Learned estimates of DFT results for real and hypothetical materials (not first-principles results).

[ML-r2SCAN+rVV10 with HSE06 band edges] Td-WTe2–1L-ZrS3 interface (remark: this method failed a lab check): Schottky barrier height for electrons = 0.20 eV
[ML-r2SCAN+rVV10 with HSE06 band edges] Co(0001)–1L-ZrS2 interface (remark: this method failed a lab check): Schottky barrier height for electrons = 0.41 eV
[ML-r2SCAN+rVV10 with HSE06 band edges] RhTe2–1L-HfSe2 interface (remark: this method failed a lab check): Schottky barrier height for electrons = 0.33 eV
[ML-r2SCAN+rVV10 with HSE06 band edges] monolayer HfS2 on TiSe2 (remark: this method failed a lab check): Schottky barrier height for electrons = 0.58 eV
[ML-r2SCAN+rVV10 with HSE06 band edges] monolayer PtTe2 on Cd(10-10) (remark: this method failed a lab check): Schottky barrier height for electrons = 0.66 eV
[ML-r2SCAN+rVV10 with HSE06 band edges] Ti3C2Cl2–1L-ZrNCl interface (remark: this method failed a lab check): Schottky barrier height for electrons = 0.25 eV
[ML-r2SCAN+rVV10 with HSE06 band edges] Bi(0001)–1L-HfSe2 interface (remark: this method failed a lab check): Schottky barrier height for electrons = 0.19 eV
[ML-r2SCAN+rVV10 with HSE06 band edges] Ni(111)–1L-ZrS3 interface (remark: this method failed a lab check): Schottky barrier height for electrons = 0.25 eV
[ML-r2SCAN+rVV10 with HSE06 band edges] NbSe2–1L-MoS2 interface (remark: this method failed a lab check): Schottky barrier height for electrons = 1.42 eV
[ML-r2SCAN+rVV10 with HSE06 band edges] In(101)–1L-ZrS2 interface (remark: this method failed a lab check): Schottky barrier height for electrons = 0.28 eV
[ML-r2SCAN+rVV10 with HSE06 band edges] VTe2–1L-BiOCl interface (remark: this method failed a lab check): Schottky barrier height for electrons = 0.18 eV
[ML-r2SCAN+rVV10 with HSE06 band edges] WSi2(110)–1L-PtS2 interface (remark: this method failed a lab check): Schottky barrier height for electrons = 1.09 eV
[ML-r2SCAN+rVV10 with HSE06 band edges] monolayer Sb2Te3 on Pb(111) (remark: this method failed a lab check): Schottky barrier height for electrons = -0.25 eV
[ML-r2SCAN+rVV10 with HSE06 band edges] monolayer SnSe on HfTe2 (remark: this method failed a lab check): Schottky barrier height for electrons = 1.44 eV
[ML-r2SCAN+rVV10 with HSE06 band edges] monolayer Bi2Te3 on NbSe2 (remark: this method failed a lab check): Schottky barrier height for electrons = 0.37 eV
[ML-r2SCAN+rVV10 with HSE06 band edges] Sb(0001)–1L-PtS2 interface (remark: this method failed a lab check): Schottky barrier height for electrons = 0.45 eV